Read every value below as a machine-learned estimate of what the stated method would give, not as a calculation or measurement. Some random noise has been added.

The ML-predicted HSE06 hybrid DFT functional places the binding energy (positive if they attract) (between neutral defects) for the P_Si-Sb_Si associate in diamond cubic Si (Fd-3m) at 0.1 eV.
For a system consisting of Ta on Ge's site next to interstitial Fe in zinc-blende SiGe (F-43m, an ordered alloy), the ML-predicted HSE06 hybrid DFT binding energy (positive if they attract) (between neutral defects) is about 1.18 eV.
When O on Ge's site next to Se on Ge's site in zinc-blende SiGe (F-43m, an ordered alloy) is treated with ML-predicted HSE06 hybrid DFT, the binding energy (positive if they attract) (between neutral defects) is 1.8 eV.
The entry for the Fe_Si–F_Si center in diamond cubic Si (Fd-3m, no. 227) records the ML-predicted HSE06 hybrid DFT E_bind (neutral pair from neutral constituents, > 0 is attractive) as 2.1 eV.
For a system consisting of interstitial chromium next to interstitial molybdenum in Ge, the ML-predicted HSE06 hybrid DFT pair binding energy for neutral pair from neutral constituents (energy cost of separating the pair) is 1.6 eV.
At the ML-predicted HSE06 hybrid DFT level, the attachment energy (one extra neutral interstitial joining a neutral cluster, positive if bound) for an interstitial Ti atom added to the vacancy-centred B3V cluster in Ge is 5.0 eV.
Based on ML-predicted HSE06 hybrid DFT, the stepwise interstitial binding energy for the O interstitial trapped by a cluster of one Ge substituted next to a vacancy in silicon-I (remark: all defects neutral) is estimated at 2.9 eV.
Estimated pair binding energy (isolated defects minus complex) for neutral defects for Ga on Ge's site next to Sr on Ge's site in diamond-cubic Ge (Fd-3m) (ML-predicted HSE06 hybrid DFT): about 0.92 eV.
In the case of the F_Ge–Au_i pair in zinc-blende Si0.5Ge0.5 (No. 216, ordered alloy), the binding energy (positive if they attract) (between neutral defects) from ML-predicted HSE06 hybrid DFT is 3.5 eV.
Our ML-predicted HSE06 hybrid DFT estimate of the binding energy E_b (positive if bound) for neutral defects for Na on Ge's site next to interstitial Fe in diamond-cubic Ge (Fd-3m) is 2.25 eV.
We consider a complex of a Sn substitutional and an Y substitutional (SnGe–YGe) in diamond-cubic Ge (Fd-3m), for which the ML-predicted HSE06 hybrid DFT binding energy for neutral pair from neutral constituents (positive means attraction) is about 0.69 eV.
With ML-predicted HSE06 hybrid DFT, the pairing energy (positive means attraction) for neutral defects for H on Si's site next to interstitial Sc in diamond cubic Si (Fd-3m) is 2.8 eV.
Next is the (Sc_Si–Ag_i) defect complex in Si, where ML-predicted HSE06 hybrid DFT puts the pairing energy (positive if bound) for neutral defects at 2.8 eV.
If you need the E$_b$ (isolated defects minus complex) for neutral defects for a Ti–Hf defect pair (Ti$_{i}$–Hf$_{i}$) in Si-I, ML-predicted HSE06 hybrid DFT gives 1.17 eV.
The ML-predicted HSE06 hybrid DFT data give the pairing energy (> 0 is attractive) for neutral pair from neutral constituents for the (Fe_Si + Nᵢ) complex in Si-I as 1.97 eV.
With the ML-predicted HSE06 hybrid DFT functional, the E_bind (> 0 is attractive) for neutral pair from neutral constituents for Cd incorporated on the Ge sublattice complexed with W at an interstitial site in zinc blende SiGe (F-43m, cubic, modeled as an ordered alloy) works out to about 1.6 eV.
Evaluating the E_bind for neutral defects (energy released on pairing) for a Fe interstitial defect next to a Pt interstitial defect in Si-I with ML-predicted HSE06 hybrid DFT gives 1.33 eV.
In the ML-predicted HSE06 hybrid DFT description of Au_Si–B_i in zinc-blende Si0.5Ge0.5 (an ordered alloy), the complex binding energy (neutral defects, isolated defects minus complex) is about 2.05 eV.
